Machine-learning estimates, not calculations

Q: What does ML-estimated r2SCAN+rVV10 give for I-42d CuInSe2(101) on P4/nmm LaOF(101)?
A: The work of separation is 0.5 J/m^2.

Task: estimate the ML-estimated r2SCAN+rVV10 result for In(001) on CuNbO3(110) (remark: this method failed a lab check: work of separation).
Answer: work of separation 0.6 J/m^2

Q: What does ML-estimated r2SCAN+rVV10 give for Nb(100) on PaIr3(100)?
A: The work of separation is 5.6 J/m^2.

Task: estimate the ML-estimated r2SCAN+rVV10 result for TiAl(110) on Mg(0001).
Answer: work of separation 2 J/m^2

Task: estimate the ML-estimated r2SCAN+rVV10 result for SrTe(100) on RuGe(100).
Answer: work of separation 1.4 J/m^2

Q: What does ML-estimated r2SCAN+rVV10 give for Cu6Sn5(001) on Co2Si(100)?
A: The work of separation is 3.4 J/m^2.

Task: estimate the ML-estimated r2SCAN+rVV10 result for Fm-3m PbSe(110) on I-42d CdSnAs2(101).
Answer: work of separation 0.6 J/m^2

Q: What does ML-estimated r2SCAN+rVV10 give for ZrSi2(001) covered by Ca(001) (remark: this method has passed no lab check, and failed one on pairs that react)?
A: The work of separation is 1.6 J/m^2.

Q: What does ML-estimated r2SCAN+rVV10 give for MoB2(01−12) covered by Ir(001) (remark: this method has passed no lab check, and failed one on pairs that react)?
A: The work of separation is 5 J/m^2.

Q: What does ML-estimated r2SCAN+rVV10 give for Ca4Sb2O(001) on ZnGa2S4(100)?
A: The work of separation is 0.4 J/m^2.

Q: What does ML-estimated r2SCAN+rVV10 give for Immm Ti3B4(001) on P63/mmc VP(10-10)?
A: The work of separation is 3.1 J/m^2.

Task: estimate the ML-estimated r2SCAN+rVV10 result for MoO3(100) on Tl2O(0001).
Answer: work of separation 0.3 J/m^2